Compound & Theory & Remark & Bond length averaged over all bonds [Å] \\
\hline
a-Al$_{0.36}$W$_{0.35}$La$_{0.29}$O$_{2.025}$ & ML-r²SCAN+rVV10 & a learned potential made the glass & 2.095 \\